Output of a DFT surrogate for known or invented materials (not calculations):

1. Mg3Zn2Te2O11 [P2/c]: ML-HSE06 hybrid DFT ΔHf -1.76 eV atom⁻¹
2. VPd8Zn2 [C2/m]: ML-r2SCAN meta-GGA ΔHf -0.32 eV atom⁻¹
3. tetragonal Cu₃NiSn₃As₆ [P4/mmm]: ML-r2SCAN+rVV10 ΔHf 0.01 eV atom⁻¹
4. orthorhombic CoNi₅Ga₂ [Pbam]: ML-r2SCAN meta-GGA ΔHf -0.23 eV atom⁻¹
5. rhombohedral Ni₅V(PO₄)₆ [R3]: ML-r2SCAN+U ΔHf -1.98 eV atom⁻¹
6. monoclinic KTi(HPO₄)(PO₄) [Pc]: ML-r2SCAN+U ΔHf -2.56 eV atom⁻¹
7. hexagonal Se₄AuN₂Te [P6̄m2]: ML-r2SCAN meta-GGA ΔHf 0.25 eV atom⁻¹
8. Ca3VRh5O15 [P6322]: ML-r2SCAN meta-GGA ΔHf -1.76 eV atom⁻¹